Output of a DFT surrogate for real and hypothetical materials.

Calculations on Na₂₁Yb₇TiBr₄F₄₂ in R3 with ML-r2SCAN+rVV10 yield a hole mass of 25 m_e.

With ML-r2SCAN+U, we obtain for Hf₃Mn₇Sb₈O₃₃ in P-4 a hole mass of 15 m_e.

With ML-r2SCAN+U, we obtain for NaMgCrF₆ (sodium magnesium chromium fluoride) in P-31c a hole mass of 36 m_e.

With ML-r2SCAN+rVV10, we obtain for MgBeSi₄Se₁₀ in R-3 a hole mass of 2.1 m_e.

Calculations on CdZn₃Se₄ (cadmium zinc selenide) in P-4m2 with ML-r2SCAN+rVV10 yield a hole mass of 0.7 m_e.

Calculations on RuB31N32 in Imm2 with ML-r2SCAN+rVV10 yield a hole mass of 5 m_e.

With ML-r2SCAN+rVV10, we obtain for Cs₂Ga₆Ge₃S₁₄ in P-3m1 a hole mass of 2.3 m_e.

Calculations on Te₄S₂O₁₃ in Pm with ML-r2SCAN yield a hole mass of 2.7 m_e.

With ML-r2SCAN+U, we obtain for CoGa₂TeO₆ in C2/c a hole mass of 8 m_e.

With ML-r2SCAN+U, we obtain for Ba₃Er₂O₈ (barium erbium oxide) in R-3m a hole mass of 2.8 m_e.

With ML-r2SCAN+rVV10, we obtain for Rb₄SiGe₄B₂S₁₃ in P-1 a hole mass of 7 m_e.

Calculations on BiRuTcO₆ (bismuth ruthenium technetium oxide) in P2₁/c with ML-r2SCAN yield a hole mass of 1.8 m_e.

With ML-r2SCAN+rVV10, we obtain for La(NO₃)₃ in P2₁/c a hole mass of 15 m_e.

With ML-r2SCAN, we obtain for CsKMo₂O₇ (cesium potassium molybdenum oxide) in P4/mmm a hole mass of 3 m_e.

Calculations on chromium niobate in I-4m2 with ML-r2SCAN+U yield a hole mass of 2.7 m_e.

Calculations on Ca₃Mo₂O₉ (calcium molybdenum oxide) in P6₃/mmc with ML-r2SCAN yield a hole mass of 2.7 m_e.

With ML-r2SCAN+U, we obtain for CoMnP₂O₇ in P1 a hole mass of 14 m_e.

With ML-r2SCAN+U, we obtain for K₄Mn₃F₁₀ (potassium manganese fluoride) in I4/mmm a hole mass of 21 m_e.

With ML-r2SCAN, we obtain for NaRhGeO₄ in Pmmn a hole mass of 4 m_e.

Calculations on RbZnI₃ (rubidium zinc iodide) in Cmc2₁ with ML-r2SCAN+rVV10 yield a hole mass of 1.6 m_e.

With ML-r2SCAN+rVV10, we obtain for C₁₄H₆Cs₂O₁₈Tb₂ in P-1 a hole mass of 9 m_e.

Calculations on Co₅W₃O₁₀F₉ in P1 with ML-r2SCAN+U yield a hole mass of 23 m_e.

Calculations on C₁₆H₁₃NO₃ in P-1 with ML-r2SCAN+rVV10 yield a hole mass of 9 m_e.

Calculations on PbSnP₄N₈ in Cm with ML-r2SCAN+rVV10 yield a hole mass of 1.9 m_e.